Estimates for ideal, clean interfaces

Q: What does ML-estimated r2SCAN+rVV10 give for SrSn(111) (Cmcm)/aluminum phosphide (110) (F-43m) (remark: this method failed a lab check: work of separation)?
A: The W_sep is 1.04 J/m2.

Task: estimate the ML-estimated r2SCAN+rVV10 result for tantalum ditelluride (20-1) (C2/m)/tungsten ditelluride (001) (Pmn21).
Answer: W_sep 0.33 J/m2

Task: estimate the ML-estimated r2SCAN+rVV10 result for Pm-3m Na3OCl(110) on I-42d CuInS2(110).
Answer: W_sep 0.7 J/m2

Q: What does ML-estimated r2SCAN+rVV10 give for silicon(111) (Fd-3m)/zinc sulfide (111)A (F-43m)?
A: The W_sep is 1.47 J/m2.